Within ML-DFT-r2SCAN, MgB2S4 (Pbam) (remark: without LO-TO splitting) is found to have a maximum zone-center phonon frequency (no LO-TO splitting) of 872 cm^-1. La₂Al₃Ga₄S₃ (Pnnm) was studied in ML-DFT-HSE06, where its estimated Eg equals 0.00 eV. A neutral strontium monovacancy (V(Sr)) in Sr₂MgGeTe (P6₃/mmc) (Sr-rich limit) was studied in ML-r2SCAN+rVV10, where its formation energy E_f equals 3.27 eV. the AlSb/ZnS₀.₃₇₅Te₀.₆₂₅ heterojunction, pseudomorphic on InAs₀.₃₁₂₅P₀.₆₈₇₅(110) was studied in ML-HSE06 with spin–orbit coupling (remark: this method failed a lab check), where its valence band offset of AlSb with respect to ZnS₀.₃₇₅Te₀.₆₂₅ equals 0.86 eV. A neutral sulfur monovacancy (V(S)) in Cd₂Co₂B₂SeS₆ (P2₁/m) (S-rich limit) was studied in ML-DFT-r2SCAN, where its formation energy E_f equals 2.60 eV. Within ML-DFT-r2SCAN, a-Ni–Co–B (51 at.% Ni, 32 at.% Co and 17 at.% B) (remark: a learned potential made the glass) is found to have a mass per unit volume of 8.49 g cm⁻³. Lu2S2BrCl (Pmm2) was studied in ML-DFT-HSE06, where its estimated Eg equals 3.74 eV. Within ML-r2SCAN+rVV10 with HSE06 band edges, a PtSe₂ (0001)/Ca₄P₂O (001) Schottky contact (remark: this method failed a lab check) is found to have a Schottky barrier Φn of 1.53 eV. The (101) surface of Mn2AuS3 (Ibam) (from the bulk band edges) was studied in ML-DFT-r2SCAN, where its E_vac − E_VBM equals 5.86 eV. a Hf (0001)/Pb-terminated PbTiO₃ (100) stack was studied in ML-r2SCAN+rVV10 (remark: this method failed a lab check), where its interface separation energy equals 1.73 J/m2. Within ML-DFT-r2SCAN, WIr₂(010) (Pnma) is found to have a specific surface energy of 3.22 J/m2. Within ML-RPBE, YbGa₂(30-31) (P6/mmm) is found to have a RPBE Ead(CO) of -0.73 eV. VRh₃/α-Ga₂O₃ (0001) was studied in ML-DFT-r2SCAN, where its energy per unit interface area equals 1.64 J/m2. Within ML-RPBE, W₃ZnN(102) (Amm2) is found to have a RPBE Ead(NH₃) of -1.00 eV. SrCoGe (Pnma) was studied in ML-r2SCAN+rVV10, where its shear elastic modulus equals 31.9 GPa. The (100) surface of ScAl7O12 (I-4) (from the bulk band edges) was studied in ML-DFT-HSE06, where its E_vac − E_VBM equals 8.84 eV. TaOsO5 (P-1) was studied in ML-HSE06, on the structure from r2SCAN+U, where its ε∞ equals 7.51. Within ML-DFT-HSE06, Fe3Bi(PO4)4 (Pm) is found to have an estimated Eg of 2.99 eV. non-crystalline TaBaBiOx (Ta:Ba:Bi = 55:28:17) was studied in ML-r2SCAN+rVV10 (remark: a learned potential made the glass), where its energy of formation from the elements equals -2.92 eV per atom. the Sr₀.₅Ca₀.₅HfO₃/SrHf₀.₇₅Sn₀.₂₅O₃ heterojunction, pseudomorphic on KTaO₃(001) was studied in an ML model of a dielectric-dependent hybrid with spin–orbit coupling (remark: this method failed a lab check), where its conduction band offset of SrHf₀.₇₅Sn₀.₂₅O₃ with respect to Sr₀.₅Ca₀.₅HfO₃ equals 0.15 eV. 1L-α-In₂Se₃ (tetrahedral In down) supported on NbSe₂ was studied in ML-r2SCAN+rVV10, where its energy per unit area to separate the interface into unrelaxed slabs equals 0.24 J/m2. a K (110)/ScB₂ (10−11) stack was studied in ML-r2SCAN+rVV10 (remark: this method failed a lab check), where its interface separation energy equals 0.82 J/m2. Hf on Mg's site in MgO (Fm-3m) was studied in an ML model of the study of a defect (r2SCAN, against HSE06's band edges, with one trapped carrier's self-interaction removed) (remark: further charges may be stable), where its E_form (mid-gap Fermi level, growth conditions favoring the defect) equals -0.55 eV. a NbIr₃ (110)/Bi₂SiO₅ (100) Schottky contact was studied in ML-r2SCAN+rVV10 with HSE06 band edges (remark: this method failed a lab check), where its Schottky barrier Φn equals 1.40 eV. Within ML-DFT-r2SCAN, Fe₉Co₃Pt₄ (Pm-3m) is found to have an E_f of -0.20 eV per atom. Within ML-DFT-r2SCAN, Y5Ir4Sn (P4/mmm) is found to have a plasma frequency ωp of 4.03 eV. Nb₃VGaCuRh₆(001) (C2/m) was studied in an ML model of the study of adsorption in HSE06 (starting from r2SCAN's structures), where its energy of chlorine adsorption with the Heyd–Scuseria–Ernzerhof (HSE06) functional equals -1.55 eV. Within ML-r2SCAN+rVV10, a film of cubic BN (110) on Ca₃VN₃ (001) (remark: this method failed a lab check) is found to have a work of separation per unit area of 1.47 J/m2. Within ML-DFT-r2SCAN, a stack with a mixed oxide of lead (50%) and yttrium (50%) between amorphous SiO₂ and amorphous HfO₂ at a coverage of 3.6×10¹⁴ cations/cm² (remark: a learned potential made the glass; this method failed a lab check; the HfO2 is largely crystalline) is found to have a ΔVT of -0.692 V. Within ML-DFT-r2SCAN, CoGa₂(100) (P4/mmm) is found to have an adsorption energy E_ads of O at the r2SCAN level of -0.22 eV. Within ML-DFT-HSE06, La3CoGa2O9 (P-3m1) is found to have an ε∞ of 4.85. Within ML-DFT-r2SCAN, Zn₅Cr₅In₂(31-3) (C2/m) is found to have an electron work function of 4.35 eV.